Surrogate-model predictions

Q: What does ML-predicted HSE06 hybrid DFT give for La on Al's site next to Lu on Al's site in α-Al2O3 (R-3c) (remark: shallow levels aren't counted)?
A: The (1+/0) thermodynamic transition level above the valence band edge is 0.94 eV.

Q: What does estimated HSE06 hybrid DFT give for a Sn–Na defect pair (Sn_Hf–Naᵢ) in monoclinic HfO₂?
A: The binding energy of the complex (positive means attraction) for (Sn_Hf–Naᵢ)¹⁺ from Sn_Hf⁰ + Naᵢ¹⁺ is 0.19 eV.

Task: estimate the estimated HSE06 hybrid DFT result for Zn on C's site next to Zn on C's site in 4H-SiC (P63mc) (remark: shallow levels aren't counted).
Answer: (1+/0) thermodynamic transition level above the valence band edge 0.63 eV